| compound | space group | method | predicted a$_V$ (lowest direct gap) [eV] |
|---|---|---|---|
| LaPSe$_2$S$_2$ | P1, no. 1 | ML-r²SCAN+rVV10 | 1.97 |